Estimated by a model fitted to DFT

{"compound": "TaO₂(100) (P4₂/mnm)/WSi₂(001) (I4/mmm)", "method": "surrogate r2SCAN+rVV10", "work of separation [J/m²]": 1.6}
{"compound": "Ti₆Ge₅(011) (Ibam)/Ta₂C(0001) (P-3m1)", "method": "surrogate r2SCAN+rVV10", "work of separation [J/m²]": 3.8}
{"compound": "ZnTiO₃(10-14) (R-3)/SiO₂(001) (P4₁2₁2)", "method": "surrogate r2SCAN+rVV10", "work of separation [J/m²]": 2}
{"compound": "ScGe₂(010) (Cmcm)/NiAs(10-11) (P6₃/mmc)", "method": "surrogate r2SCAN+rVV10", "work of separation [J/m²]": 2.8}